Q: What does ML-r2SCAN+U give for Mg2Mn10Co3O25 (P-1, no. 2)?
A: The electron effective mass is 2.57 m_e.

Q: What does ML-r2SCAN+rVV10 give for scandium sesquitelluride (R-3, no. 148)?
A: The electron effective mass is 0.91 m_e.

Task: estimate the ML-r2SCAN+rVV10 result for C16H10HgN4O2 (P-1, no. 2).
Answer: electron effective mass 4.5 m_e

Q: What does ML-r2SCAN+rVV10 give for Tl2MnBr4 (P4/mmm, no. 123)?
A: The electron effective mass is 0.56 m_e.

Task: estimate the ML-r2SCAN+U+rVV10 result for TlNiBrCl6 (P312, no. 149).
Answer: electron effective mass 1.80 m_e

Q: What does ML-r2SCAN+rVV10 give for Nb3SeBr6Cl (P3m1, no. 156)?
A: The electron effective mass is 3.1 m_e.

Q: What does ML-r²SCAN give for Li2Mg3PuO6 (C2/m, no. 12)?
A: The electron effective mass is 15.6 m_e.

Q: What does ML-r²SCAN give for HgCrPa2O8 (Cmmm, no. 65)?
A: The electron effective mass is 7.3 m_e.